La<sub>3</sub>AlNiB<sub>8</sub>C<sub>3</sub> [R3m] was studied in ML-r2SCAN+rVV10, where its Im ε<sub>inter</sub> at ħω = 1 eV equals 23.5.